The numbers that follow are not calculations or measurements: all are machine-learned estimates of what the specified method would give. Some random noise has been added.

Using surrogate r2SCAN, we find that the relaxed separation work for Ag(111) on ZrO2-ended BaZrO3(001) (cubic perovskite structure) with 7.4e14 atoms/cm² of O trapped beneath the film (remark: not checked against measurements) is about 1.1 J/m2.
Based on surrogate r2SCAN, the energy of segregation (dopant at the optimal interface site minus dopant in the semiconductor) for Te occupying one Si site sitting between the ScPt film and the SiGe(001) surface (remark: an idealized interface) is estimated at -2.81 eV.
The surrogate r2SCAN+rVV10 prediction for the film-substrate work of separation (including relaxation, with the impurity remaining on the surface where it is more stable) of Ir(111) on CaWO4(001) (scheelite structure) with Cl at a coverage of 0.15 ML between them (remark: this method failed a lab check: a work of adhesion's change between two substrates) is 0.4 J/m2.
In surrogate HSE06, the interstitial trapping energy (energy before capture minus energy after, neutral charge states throughout) associated with a single F interstitial held at the Se4V cluster in Si (Fd-3m) is 1.5 eV.
The surrogate r2SCAN relaxed interfacial work of separation for a layer of La(111) on a substrate of Hf-ended HfB2(0001) (aluminium diboride structure) with 9.2 N atoms per square nanometre sandwiched between them (remark: not checked against measurements) is 3.22 J/m2.
We consider the W_i defect at the plane of contact between Er5Si3 and Si(111) (remark: an idealized interface), for which the surrogate r2SCAN interface segregation energy (referenced to the dopant inside the semiconductor, negative if the best interface site attracts it) is -2.1 eV.
Estimated association energy (energy released on pairing, with all species neutral) for the Mo_i defect with substitutional P on the S site as its nearest neighbour in bulk 2H-WS2 (surrogate HSE06): 2.28 eV.
For a system consisting of the Ag interstitial and one C atom in place of a host Ge atom on neighbouring sites in Ge (remark: all defects neutral), the surrogate HSE06 pairwise binding energy is -0.2 eV.
In the surrogate HSE06 description of Bi substituting for Si immediately neighbouring W on the Si sublattice in SiGe, the neutral-pair binding energy (positive when the pair is more stable than its separate neutral parts) is 1.08 eV.
When substitutional Y on the Si site with O at an interstitial site as its nearest neighbour in Si is treated with surrogate HSE06, the binding energy (drop in energy from two distant neutral defects to one neutral pair) is 1.53 eV.
For a system consisting of an overlayer of Rh(111) on LaPO4(010) (monazite structure) with 5.8 B atoms per square nanometre at the buried interface (remark: not checked against measurements), the surrogate r2SCAN relaxed work of separation (impurity left on the energetically preferred surface) is about 0.36 J/m².
Density functional theory with surrogate r2SCAN puts the interface segregation energy (referenced to the dopant inside the semiconductor, negative if the best interface site attracts it) for Te on the Si sublattice at the buried interface of Yb3Ge5 (AlB2 type with ordered vacancies)-covered Si(111) (remark: an idealized interface) at -1.11 eV.
Our surrogate HSE06 estimate of the complex binding energy (sum of the two neutral formation energies minus that of the neutral pair) for SiGe, ordered as zinc blende (the real alloy is random) containing Br occupying one Si site and substitutional C on the Si site as nearest neighbours is 0.9 eV.
For an interstitial Ti atom bound to a vacancy decorated with two P on adjacent substitutional sites in silicon (remark: all defects neutral), the surrogate HSE06 stepwise interstitial binding energy is about 2.97 eV.
For the Nb(110)/polar orthorhombic hafnia-type ZrO2(100) boundary decorated with an amount of H equivalent to 0.80 ML (remark: this method failed a lab check: a work of adhesion's change between two substrates), the relaxed adhesion energy (work per area to split the interface, minimized over which surface keeps the impurity) at the surrogate r2SCAN+rVV10 level of theory is 1.6 J/m2.
The value we adopt for the surrogate r2SCAN segregation energy (energy change on moving the dopant from inside the semiconductor to its most stable interface site) of interstitial Cr in the interfacial region of Zr5Ge3/Si(110) (remark: an idealized interface) is about -2.1 eV.
Q: What is the surrogate r2SCAN interface segregation energy for one B atom in an interstitial position at the interface between amorphous Al2Mg2O5 and Si(001) (remark: an idealized interface; a learned potential made the glass)? A: -1.21 eV.
Within the surrogate HSE06 approximation, the defect-pair binding energy (all species neutral, positive for attraction) for a complex of Se on a host lattice site and the Hf_Si substitutional defect at nearest-neighbour separation in silicon takes the value about 1.5 eV.
